A fitted model's guesses for real and hypothetical materials:

With ML-r2SCAN, we obtain for Nb2AlC on InAlP2(110) an interfacial energy of 0.48 J m⁻². With ML-r2SCAN, we obtain for the YRh$_5$/H-terminated diamond(111) contact an interfacial energy of 0.07 J m⁻². With ML-r2SCAN, we obtain for the NiBi$_2$/AlGaSb$_2$(001) contact an interfacial energy of 0.45 J m⁻². With ML-r2SCAN, we obtain for the Ca$_5$Ge$_3$/GaN(000$\bar{1}$) contact an interfacial energy of 1.05 J m⁻². Calculations on the IrGa/SiGe(110) contact with ML-r2SCAN yield an interfacial energy of 0.21 J m⁻². Calculations on the CaBi$_2$/AlGaAs$_2$(110) contact with ML-r2SCAN yield an interfacial energy of 0.04 J m⁻². Calculations on the Nb$_3$Pb/GaP(110) contact with ML-r2SCAN yield an interfacial energy of 0.35 J m⁻². With ML-r2SCAN, we obtain for the Ta$_3$Sn/InP(001) contact an interfacial energy of 0.24 J m⁻². With ML-r2SCAN, we obtain for the CrB/O-terminated diamond(110) contact an interfacial energy of -0.69 J m⁻². Calculations on the VSi$_2$/BeTe(110) contact with ML-r2SCAN yield an interfacial energy of 1.74 J m⁻². With ML-r2SCAN, we obtain for the CoAl/ZnTe(110) contact an interfacial energy of 1.41 J m⁻². With ML-r2SCAN, we obtain for the Rh/CdSe(0001) contact an interfacial energy of 1.05 J m⁻². Calculations on the Ho/ZnTe(110) contact with ML-r2SCAN yield an interfacial energy of -2.17 J m⁻². With ML-r2SCAN, we obtain for the Mo$_3$Si/InAlAs$_2$(001) contact an interfacial energy of 1.49 J m⁻². Calculations on the ScZn/SiGe(110) contact with ML-r2SCAN yield an interfacial energy of -0.42 J m⁻². Calculations on Au2Ga on GaN(10-10) with ML-r2SCAN yield an interfacial energy of 0.88 J m⁻². With ML-r2SCAN, we obtain for the Ca$_3$Au/Si(110) contact an interfacial energy of 0.06 J m⁻². Calculations on the MoPt$_2$Si$_3$/GaN(000$\bar{1}$) contact with ML-r2SCAN yield an interfacial energy of 1.18 J m⁻². With ML-r2SCAN, we obtain for the CrPt$_3$/AlN(0001) contact an interfacial energy of 1.92 J m⁻². With ML-r2SCAN, we obtain for ScSe on ZnO(000-1) an interfacial energy of -3.93 J m⁻². With ML-r2SCAN, we obtain for the HfSi/InP(110) contact an interfacial energy of 0.71 J m⁻². With ML-r2SCAN, we obtain for the NbS/In$_2$AsP(001) contact an interfacial energy of 0.23 J m⁻². With ML-r2SCAN, we obtain for NbO on Si(001), with segregated Zr an interfacial energy of -0.43 J m⁻². With ML-r2SCAN, we obtain for the ZrVSi/H-terminated diamond(111) contact an interfacial energy of 0.80 J m⁻². Calculations on the AuZn/InAlAs$_2$(110) contact with ML-r2SCAN yield an interfacial energy of 0.59 J m⁻². With ML-r2SCAN, we obtain for the HfSn/ZnO(0001) contact an interfacial energy of -3.23 J m⁻². Calculations on the W$_5$Si$_3$/Si(110) contact with ML-r2SCAN yield an interfacial energy of 1.42 J m⁻². With ML-r2SCAN, we obtain for the Sc$_3$RuC$_4$/BP(001) contact an interfacial energy of 0.35 J m⁻². Calculations on the NiBi$_2$/Ga$_2$AsSb(110) contact with ML-r2SCAN yield an interfacial energy of 0.42 J m⁻². With ML-r2SCAN, we obtain for the Lu$_5$Si$_3$/CdS(10$\bar{1}$0) contact an interfacial energy of -1.63 J m⁻². Calculations on Sr5Si3 on diamond(001) with ML-r2SCAN yield an interfacial energy of 3.89 J m⁻². With ML-r2SCAN, we obtain for the Cd/AlSb(001) contact an interfacial energy of 0.48 J m⁻².